We used a machine-learned model to estimate what the named method would give for every value below; these are not calculations or measurements. Some random noise has been added.

In estimated r²SCAN+rVV10, the relaxed work of adhesion associated with the TiN(001)-on-Mo-terminated A15-type Mo3Si(110) interface carrying fluorine at an areal density of 5.0 nm^-2 (remark: this method has passed no lab check, and failed one on pairs that react) is about 1.4 J m⁻².
Within the estimated r2SCAN approximation, the segregation energy (dopant energy at the best interface site minus that inside the semiconductor) for substitutional tin sitting between the V3Sn (relaxed from COD 1540204) film and the Si(110) surface (remark: an idealized interface) takes the value -0.49 eV.
The estimated r2SCAN data give the segregation energy per atom (most stable interface position minus a position inside the semiconductor) for the chlorine interstitial at the interface that SiGe(110) forms with Ta (remark: an idealized interface) as -1.5 eV.
For In(101)/N-terminated TaN(0001) (tungsten carbide type) with chromium at a coverage of 3/4 ML between film and substrate (remark: not checked against measurements), we find the estimated r2SCAN separation energy per unit area (after relaxation, impurity kept on the side that minimizes the energy) to be about 2.0 J m⁻².
For a Na interstitial neighboring an Ag interstitial (Na_i–Ag_i) in α-germanium, the pair binding energy for neutral pair from neutral constituents (energy cost of separating the pair) at the estimated HSE06 level of theory is 0.96 eV.
In this work, the binding energy E$_b$ for neutral pair from neutral constituents (positive if bound) for Ru$_{Ge}$-Cr$_{Ge}$ in zinc-blende Si$_{0.5}$Ge$_{0.5}$ (an ordered alloy) at the estimated HSE06 level is 0.11 eV.
